Estimated by a model fitted to DFT

Q: What does ML-estimated r²SCAN give for Co migration by the interstitial mechanism in LiTaO3 in R3c (rhombohedral, charge +1)?
A: The migration barrier is 1.39 eV.

Q: What does ML-predicted HSE06 give for vacancy-assisted diffusion of substitutional tungsten on gallium sites in β-gallium oxide in C2/m, No. 12 (neutral)?
A: The migration barrier is 3.16 eV.

Q: What does ML-r²SCAN give for vacancy-assisted diffusion of substitutional vanadium on nitrogen sites in WC-type tantalum nitride in P$\bar{6}$m2, No. 187?
A: The migration barrier is 4.73 eV.

Q: What does ML-estimated r²SCAN give for arsenic hopping between interstitial positions in 3C-silicon carbide in F$\bar{4}$3m, No. 216 (+3 charge state)?
A: The migration barrier is 3.49 eV.

Task: estimate the estimated r²SCAN result for ruthenium hopping between interstitial positions in polar orthorhombic hafnium oxide in Pca2$_1$, No. 29 (neutral).
Answer: migration barrier 1.96 eV

Task: estimate the surrogate HSE06 result for cadmium hopping between interstitial positions in zinc-blende boron nitride in F$\bar{4}$3m, No. 216 (neutral).
Answer: migration barrier 1.37 eV

Q: What does ML-HSE06 give for vacancy-assisted diffusion of substitutional carbon on oxygen sites in rutile germanium dioxide in P4$_2$/mnm, No. 136 (neutral)?
A: The migration barrier is 2.9 eV.

Task: estimate the ML-predicted HSE06 result for bismuth hopping between interstitial positions in rock-salt magnesium oxide in Fm$\bar{3}$m, No. 225 (+5 charge state).
Answer: migration barrier 3.61 eV

Q: What does ML-estimated r²SCAN give for titanium hopping between interstitial positions in tetragonal tin monoxide in P4/nmm, No. 129 (+2 charge state)?
A: The migration barrier is 1.04 eV.

Q: What does estimated HSE06 give for vacancy-assisted diffusion of substitutional iodine on oxygen sites in bixbyite yttrium oxide in Ia$\bar{3}$, No. 206 (-1 charge state)?
A: The migration barrier is 3.37 eV.

Task: estimate the ML-r²SCAN result for Fe migration by the vacancy mechanism in ZrO2 in P21/c (monoclinic, on Zr's site, paired with a vacancy of Zr, charge -5).
Answer: migration barrier 2.16 eV

Q: What does surrogate HSE06 give for vanadium hopping between interstitial positions in zinc-blende gallium phosphide in F$\bar{4}$3m, No. 216 (+4 charge state)?
A: The migration barrier is 1.87 eV.